{"formula": "TlFeNpO6", "sg": "P-31c", "xc": "ML-r2SCAN shifted to the HSE06 gap", "refractive index n_c at 589 nm": 2.34}
{"formula": "Ba2SeF2", "sg": "I4/mmm", "xc": "ML-r2SCAN+rVV10 shifted to the HSE06 gap", "refractive index n_c at 589 nm": 1.99}
{"formula": "CaAc2CoBr6", "sg": "I4/mmm", "xc": "ML-r2SCAN+U shifted to the HSE06 gap", "refractive index n_c at 589 nm": 2.13}
{"formula": "Ra2SnGe2B4S13", "sg": "Cm", "xc": "ML-r2SCAN+rVV10 shifted to the HSE06 gap", "refractive index n_c at 589 nm": 2.46}
{"formula": "InNiPaS3", "sg": "Cmcm", "xc": "ML-r2SCAN+rVV10 shifted to the HSE06 gap", "refractive index n_c at 589 nm": 4.40}
{"formula": "SrS2 (strontium disulfide)", "sg": "I4/mcm", "xc": "ML-r2SCAN shifted to the HSE06 gap", "refractive index n_c at 589 nm": 2.13}
{"formula": "Cs2PtO(As2O7)", "sg": "Pnma", "xc": "ML-r2SCAN shifted to the HSE06 gap", "refractive index n_c at 589 nm": 1.85}
{"formula": "AcLiTeSe", "sg": "R-3m", "xc": "ML-r2SCAN+rVV10 shifted to the HSE06 gap", "refractive index n_c at 589 nm": 2.57}